Approximate values from a learned model for possibly hypothetical materials.

* VAu2 deposited on InGaP2(110): ML-r2SCAN areal energy density of the interface 0.66 J/m²
* In0.25Ga0.75As/Al0.1875Ga0.8125As on InP(001): ML-HSE06+SOC (remark: this method failed a lab check) conduction band lineup (Al0.1875Ga0.8125As measured from In0.25Ga0.75As) 0.31 eV